# Surrogate-model predictions for materials that may not exist (not simulated directly)

Calculations on AgY3O14Nb2 (No. 11) with ML-DFT-HSE06 yield a clamped-ion dielectric permittivity ε(∞) of 4.1.